Machine-learning estimates (not calculations).

Compound & Space group & Theory & E [GPa] \\
\hline
monoclinic IrPbS$_4$ & P2/m, #10 & ML-r2SCAN+rVV10 & 60 \\